Machine-learning estimates (not first-principles results)

single-layer BiOI supported on NbN (100)
functional: ML-r2SCAN+rVV10 with HSE06 band edges
remark: this method failed a lab check
electron barrier: -0.8 eV

single-layer ZrS3 supported on TaSe2
functional: ML-r2SCAN+rVV10 with HSE06 band edges
remark: this method failed a lab check
electron barrier: 0.9 eV

monolayer WSSe (S side down) on Cu3Au(111)
functional: ML-r2SCAN+rVV10 with HSE06 band edges
remark: this method failed a lab check
electron barrier: 0.5 eV

single-layer PtTe2 supported on Mo (110)
functional: ML-r2SCAN+rVV10 with HSE06 band edges
remark: this method failed a lab check
electron barrier: 1.0 eV

single-layer GeSe supported on Cd (0001)
functional: ML-r2SCAN+rVV10 with HSE06 band edges
remark: this method failed a lab check
electron barrier: 0.7 eV

single-layer ZrSe2 supported on Ag (110)
functional: ML-r2SCAN+rVV10 with HSE06 band edges
remark: this method failed a lab check
electron barrier: 0.2 eV

monolayer PtSe2 on Al(111)
functional: ML-r2SCAN+rVV10 with HSE06 band edges
remark: this method failed a lab check
electron barrier: 0.8 eV

single-layer ZrS2 supported on Ir (111)
functional: ML-r2SCAN+rVV10 with HSE06 band edges
remark: this method failed a lab check
electron barrier: 0.7 eV

single-layer SnS2 supported on Ti2CCl2
functional: ML-r2SCAN+rVV10 with HSE06 band edges
remark: this method failed a lab check
electron barrier: 0.3 eV

single-layer SnS supported on Zn (10-10)
functional: ML-r2SCAN+rVV10 with HSE06 band edges
remark: this method failed a lab check
electron barrier: 0.9 eV

single-layer SnO supported on Ti (10-11)
functional: ML-r2SCAN+rVV10 with HSE06 band edges
remark: this method failed a lab check
electron barrier: 1.7 eV

monolayer SnS on Ru(0001)
functional: ML-r2SCAN+rVV10 with HSE06 band edges
remark: this method failed a lab check
electron barrier: 0.8 eV